Within ML-hybrid DFT (HSE06), TaVSe5 in P21/m is found to have a predicted E_gap of 0.0 eV.
Ni3Ga(PO4)4 in Pm was studied in ML-hybrid DFT (HSE06), where its predicted E_gap equals 1.1 eV.
NaGe3Te4 in R3m, rhombohedral was studied in ML-hybrid DFT (HSE06), where its predicted E_gap equals 0.0 eV.
Within ML-hybrid DFT (HSE06), NbGa21Co9Sn in P-42m, tetragonal is found to have a predicted E_gap of 0.0 eV.
MgCd3Te4 in P-43m was studied in ML-DD-r²SCANH with spin-orbit coupling, where its predicted E_gap equals 2.1 eV.
Ce12Gd2N3O5 in Fdd2, orthorhombic was studied in ML-hybrid DFT (HSE06), where its predicted E_gap equals 0.0 eV.
Al4TeSe4S in Pm, monoclinic was studied in ML-hybrid DFT (HSE06), where its predicted E_gap equals 3.0 eV.
Li2NdCuOSeS in Pmmn, orthorhombic was studied in ML-hybrid DFT (HSE06) (remark: 4f levels left out), where its predicted E_gap equals 2.9 eV.
Y3LuPa4O16 in P21/c, monoclinic was studied in ML-hybrid DFT (HSE06), where its predicted E_gap equals 4.5 eV.
Within ML-GW (G0W0 from r²SCAN), Ga2(SeO3)2(SeO4) in C2/c, monoclinic is found to have a predicted E_gap of 6.8 eV.
Within ML-DD-RSH-CAM with spin-orbit coupling, Ga2TaO5 in Pnnm is found to have a predicted E_gap of 4.4 eV.
BaFe(SeO3)2 in P-1 was studied in ML-hybrid DFT (HSE06), where its predicted E_gap equals 3.5 eV.
NaMg2InTe4 in P21, monoclinic was studied in ML-QSGW, where its predicted E_gap equals 3.6 eV.
Within ML-hybrid DFT (HSE06), MnTl2SnPo4 in Cc, monoclinic is found to have a predicted E_gap of 0.6 eV.
Within ML-DD-RSH-CAM, Sr(AsF6)F in P-1, triclinic is found to have a predicted E_gap of 10.4 eV.
Within ML-hybrid DFT (HSE06), RbCu2(CN)3·H2O in P21/c, monoclinic is found to have a predicted E_gap of 3.6 eV.
Within ML-hybrid DFT (HSE06), MoAlSi in C2/m, monoclinic is found to have a predicted E_gap of 0.0 eV.
Y12V5Ga4Pt13 in P4/mmm, tetragonal was studied in ML-hybrid DFT (HSE06), where its predicted E_gap equals 0.0 eV.
Mo2Sb2F15 in P1, triclinic was studied in ML-HSEsol, where its predicted E_gap equals 2.6 eV.
Within ML-hybrid DFT (HSE06), Ba6S5C2 in Pmmn is found to have a predicted E_gap of 2.7 eV.
BaSiCSe in Pnma, orthorhombic was studied in ML-hybrid DFT (HSE06), where its predicted E_gap equals 2.2 eV.
Within ML-hybrid DFT (HSE06), Pa2Se4O9 in I4/m is found to have a predicted E_gap of 2.3 eV.
Within ML-hybrid DFT (HSE06), Y4Ge2C in P2/m is found to have a predicted E_gap of 0.0 eV.
Within ML-hybrid DFT (HSE06), NH4CaBr3 in P21, monoclinic is found to have a predicted E_gap of 5.7 eV.
Within ML-hybrid DFT (HSE06), C12H16B6O20Zn in P-1 is found to have a predicted E_gap of 5.3 eV.
Within ML-hybrid DFT (HSE06), Cu6RhF12 in R-3 is found to have a predicted E_gap of 0.0 eV.
Rb4HgBiP in P21/m, monoclinic was studied in ML-hybrid DFT (HSE06), where its predicted E_gap equals 0.8 eV.
Within ML-hybrid DFT (HSE06), Y2Fe3O8 in P-1 is found to have a predicted E_gap of 1.9 eV.
NpAg2Br4Cl2 in R3m, rhombohedral was studied in ML-hybrid DFT (HSE06), where its predicted E_gap equals 2.3 eV.
HfAsS in Pmn21, orthorhombic was studied in ML-hybrid DFT (HSE06), where its predicted E_gap equals 0.0 eV.
Within ML-hybrid DFT (HSE06), C20H14F4I2N2O4 in P-1, triclinic is found to have a predicted E_gap of 3.5 eV.
Within ML-hybrid DFT (HSE06), La8Y7LuGa14Rh2O48 in C2/c is found to have a predicted E_gap of 3.8 eV.